Surrogate-model predictions

crystal & theory & remark & result \\
\hline
Fm$\bar{3}$m Ag(111) on a Fm$\bar{3}$m Ir$_{2}$P(111) substrate & estimated r²SCAN+rVV10 & - & work per unit area to separate the interface into two free surfaces 2.48 J/m^2 \\
P6/mmm HfB$_{2}$(11$\bar{2}$0) on a Pnma PtSi(011) substrate & estimated r²SCAN+rVV10 & - & work per unit area to separate the interface into two free surfaces 3.88 J/m^2 \\
P6/mmm SrAg$_{5}$(0001) on a Pnnm PtGe$_{2}$(010) substrate & estimated r²SCAN+rVV10 & - & work per unit area to separate the interface into two free surfaces 1.83 J/m^2 \\
Pm$\bar{3}$m TiIr$_{3}$(111) on a P6/mmm SrAg$_{5}$(0001) substrate & estimated r²SCAN+rVV10 & - & work per unit area to separate the interface into two free surfaces 3.05 J/m^2 \\
P4/mbm Hf$_{3}$Si$_{2}$(111) on a C2/m As$_{2}$Te$_{3}$(100) substrate & estimated r²SCAN+rVV10 & this method failed a lab check: work of separation & work per unit area to separate the interface into two free surfaces 2.29 J/m^2 \\
P$\bar{6}$m2 NbN(10$\bar{1}$0) on a P2$_{1}$/m TaS$_{3}$(10$\bar{1}$) substrate & estimated r²SCAN+rVV10 & - & work per unit area to separate the interface into two free surfaces 0.43 J/m^2 \\
Fm$\bar{3}$m LaS(100) on a Fd$\bar{3}$m Ge(111) substrate & estimated r²SCAN+rVV10 & this method failed a lab check: work of separation & work per unit area to separate the interface into two free surfaces 1.72 J/m^2 \\
Pm$\bar{3}$m CsAu(100) on a Fd$\bar{3}$m ZnAl$_{2}$O$_{4}$(100) substrate & estimated r²SCAN+rVV10 & - & work per unit area to separate the interface into two free surfaces 1.75 J/m^2 \\
Pb(111) on La$_{2}$SiO$_{5}$($\bar{1}$01) & estimated r²SCAN+rVV10 & this method failed a lab check: a work of adhesion's change between two substrates & reversible work per unit area to separate the interface into two free surfaces 0.48 J/m^2 \\
P$\bar{3}$m1 Sm$_{2}$O$_{2}$Se(01$\bar{1}$1) on a Cmcm La$_{3}$TaO$_{7}$(100) substrate & estimated r²SCAN+rVV10 & - & work per unit area to separate the interface into two free surfaces 0.73 J/m^2 \\
Pm$\bar{3}$m SrTl(111) on a Pm$\bar{3}$n V$_{3}$Si(111) substrate & estimated r²SCAN+rVV10 & - & work per unit area to separate the interface into two free surfaces 2.15 J/m^2 \\
Fm-3m Rh(100) on I41/amd BaCu2O2(100) & estimated r²SCAN+rVV10 & this method failed a lab check: work of separation & work per unit area to separate the interface into two free surfaces 1.81 J/m^2 \\